Compound, Space group, System, Theory, Remark, Result
Fd-3m YPt2(110) on F-43m CuI(110), -, -, ML-r2SCAN+rVV10, this method failed a lab check, separation work 1.5 J/m^2
Co₄CaSi, No. 191, "Co vacancy hopping, path: the easiest", ML-r2SCAN on a learned potential's paths, -, diffusion barrier 1.2 eV
La₃CeN₄, No. 65, -, ML-HSE06, -, estimated bandgap energy 0.0 eV
KTcO₄ (potassium pertechnetate), No. 88, -, ML-r2SCAN, -, electron band mass 3 m₀
UCa₂K₂S₆, No. 12, -, ML-HSE06, -, estimated bandgap energy 2.4 eV
HfIr₃/4H-SiC(0001̄), -, -, ML-r2SCAN, -, interfacial energy per unit area (γ_int) 1.3 J/m^2
Rb₂GeCdF₆, No. 123, -, ML-r2SCAN, -, estimated bandgap energy 2.8 eV
AlInCu₂S₄, No. 121, Mg_{Al} defect, ML-r2SCAN with HSE06 band edges, further charges may be stable, (1−/0) CTL above the VBM 0.1 eV
LaB₆/AlN(0001), -, -, ML-r2SCAN, -, interfacial energy per unit area (γ_int) 2.5 J/m^2
TcAl₃O₆, No. 13, -, ML-r2SCAN, without LO-TO splitting, highest optical phonon frequency at Γ 825 cm^-1
CoMnCsF₆, No. 150, "diffusion of interstitial Cs, ion charge: 1, path: the easiest", ML-r2SCAN+U on a learned potential's paths, -, diffusion barrier 0.3 eV
Be₁₁MgS₁₀O₂, No. 36, temperature: 300, ML-r2SCAN, -, direction-averaged phonon thermal conductivity of the isotopically pure crystal at 300 K from the Boltzmann transport equation with r2SCAN 32 W m⁻¹ K⁻¹
Ni₂ScB₂, No. 139, -, ML-r2SCAN, -, free-carrier plasma frequency 5.2 eV
NbSr₂KO₅, No. 71, "(112) facet, from the bulk band edges", ML-HSE06, -, E_vac − E_VBM 5.5 eV
Y6Bi5Sb, C2/m, -, ML-r2SCAN+rVV10, -, E_f -1.2 eV per atom
HfTi₂ZnNi₂As₄Pd, No. 42, -, ML-r2SCAN, -, estimated bandgap energy 0.0 eV
WPtCuO₆, No. 7, -, ML-r2SCAN, -, bulk modulus B0 196 GPa
CaYNiPd, Amm2, -, ML-r2SCAN, -, E_f -0.5 eV per atom
glassy barium bismuth silicon oxide (Ba₀.₈₇Bi₀.₀₉Si₀.₀₄O₁.₀₈₅), -, -, ML-r2SCAN+rVV10, a learned potential made the glass, elastic modulus 38 GPa
Sr5CaMg4Zr4Pd, Pm, -, ML-r2SCAN, -, estimated bandgap energy 0.0 eV
AmOBr (americium oxybromide), No. 129, -, ML-PBEsol+U, -, high-frequency relative permittivity 5.2
ZnWHf₂, No. 123, -, ML-r2SCAN, -, E_f -0.1 eV per atom
Ni2SiP, Pbcm, -, ML-r2SCAN, -, E_f -0.4 eV per atom
Cu₃Au(111)/PdCoO₂(011̄2), -, -, ML-r2SCAN+rVV10, this method failed a lab check, ideal work of separation (W_sep) 1.9 J/m^2